tetragonal Sr4Bi2O (I4mm, tetragonal), interstitial H atom, under the most favorable growth conditions for the defect
functional: ML-r²SCAN+rVV10 with HSE06 band edges
remark: further charges may be stable
energy of defect formation with the Fermi level at the gap centre: 1.06 eV

ZrHfB2 (Amm2), (100) surface
functional: ML-BEEF-vdW, on RPBE's structures
OH adsorption energy (BEEF-vdW): -2.21 eV

monoclinic Tl4HgSn2Se7 (Cc, monoclinic)
functional: ML-r²SCAN+rVV10
hole effective mass: 1.00 m_e

hexagonal Mg3Mo3H8C6N12 (P6_3/mmc, hexagonal), Cu replacing Mg
functional: ML-HSE06
remark: further charges may be stable
charge-state transition level (-/0) referenced to the VBM: 1.37 eV

junction between β-In2O3 and β-(AlxGa1−x)2O3 (x = 0.75), pseudomorphic on β-Al0.25In0.25Ga1.5O3(−201)
functional: an ML model of a dielectric-dependent hybrid+SOC
remark: this method failed a lab check
conduction-band edge of the second layer above that of the first layer: 2.02 eV

triclinic Li4CrW2SbO12 (P1, triclinic)
functional: ML-r²SCAN+U
hole effective mass: 5.6 m_e

Si0.78125Ge0.21875/In0.375Ga0.625As0.1875P0.8125 on Si(001)
functional: ML-HSE06+SOC
remark: this method failed a lab check
conduction-band edge of the second layer above that of the first layer: 0.32 eV

junction between β-Al1.25In0.5Ga0.25O3 and β-Al0.75In0.5Ga0.75O3, pseudomorphic on β-AlIn0.5Ga0.5O3(−201)
functional: an ML model of a dielectric-dependent hybrid+SOC
remark: this method failed a lab check
valence-band edge of the first layer above that of the second layer: -0.20 eV